# Surrogate-model predictions for real and hypothetical materials

When lead on the copper site in Cu4V2O9 (space group P21) is calculated with ML-HSE06 (remark: further charges may be stable), the (+/0) thermodynamic transition level above the valence band edge is 2.0 eV.

We ran ML-HSE06 on CaTiGe2O7 (space group C2) and found that its predicted electronic band gap is 5.0 eV.

We ran ML-r²SCAN+rVV10 on amorphous Sb73Te27 (remark: a learned potential made the glass) and found that its formation energy E_f is 0.1 eV/atom.

When Sr3GdAl8 (space group R3m) is calculated with ML-r²SCAN+rVV10, the predicted electronic band gap is 0.0 eV.